W5Si3 on top of ZnO(0001) by ML-r²SCAN with HSE06 band edges (remark: this method failed a lab check) => ΦBn -0.46 eV
RuB2 on ZnO(0001) by ML-r²SCAN with HSE06 band edges (remark: this method failed a lab check) => ΦBn -0.71 eV
IrSi on AlN(10-10) by ML-r²SCAN with HSE06 band edges (remark: this method failed a lab check) => ΦBn 2.63 eV
Ni2Ga3 on top of 3C-SiC(110) by ML-r²SCAN with HSE06 band edges (remark: this method failed a lab check) => ΦBn 0.73 eV
Re3B on top of Ga2AsP(001) by ML-r²SCAN with HSE06 band edges (remark: this method failed a lab check) => ΦBn 1.02 eV
ErPt2 on top of β-Ga2O3(001) by ML-r²SCAN with HSE06 band edges (remark: this method failed a lab check; 4f levels left out) => ΦBn 0.07 eV
TaIr on top of diamond(111) by ML-r²SCAN with HSE06 band edges (remark: this method failed a lab check) => ΦBn 4.23 eV
RhGe on top of AlGaN2(0001) by ML-r²SCAN with HSE06 band edges (remark: this method failed a lab check) => ΦBn 1.79 eV
Zr5Te4 on top of Ga2AsP(001) by ML-r²SCAN with HSE06 band edges (remark: this method failed a lab check) => ΦBn 1.01 eV
MgGa2 on top of β-Ga2O3(100) by ML-r²SCAN with HSE06 band edges (remark: this method failed a lab check) => ΦBn 0.08 eV
Pt3Ga on top of AlAs(110) by ML-r²SCAN with HSE06 band edges (remark: this method failed a lab check) => ΦBn 0.95 eV
HfW2 on ZnO(0001) by ML-r²SCAN with HSE06 band edges (remark: this method failed a lab check) => ΦBn -0.36 eV